Estimated by a model fitted to DFT

Task: estimate the ML-HSE06 result for Sc substituting for Hf next to interstitial Be in monoclinic HfO2 (remark: shallow levels aren't counted).
Answer: +1/-1 thermodynamic level (from VBM) 4.66 eV

Task: estimate the ML-HSE06 result for the Se_Si-Na_i complex in diamond cubic Si (Fd-3m) (remark: shallow levels aren't counted).
Answer: transition level for +1/0 relative to the VBM 1.06 eV

Task: estimate the estimated HSE06 result for substitutional Ta on the Zr site directly beside a single Ti atom replacing Hf in HfZrO4 (Pc) (an ordered alloy) (remark: shallow levels aren't counted).
Answer: thermodynamic charge transition level (-2/-3) from the valence band 5.38 eV

Q: What does ML-estimated HSE06 give for In on Si's site next to O on C's site in 4H-SiC (remark: shallow levels aren't counted)?
A: The ε(0/-1) above the valence band maximum is 2.77 eV.

Task: estimate the ML-predicted HSE06 result for an extra, interstitial Li atom beside a Co interstitial in α-Al2O3 (R-3c) (remark: shallow levels aren't counted).
Answer: 0/-2 ionization level above the VBM 7.9 eV

Q: What does ML-HSE06 give for a complex of an Al atom occupying a Mg site and Y replacing a Mg atom in rock-salt MgO (remark: shallow levels aren't counted)?
A: The +1/0 thermodynamic level (from VBM) is 6.18 eV.

Q: What does ML-HSE06 give for gallium in place of one oxygen atom next to a Ge_Si substitution in α-quartz SiO2 (remark: shallow levels aren't counted)?
A: The ε(+4/+3) above the valence band maximum is 0.22 eV.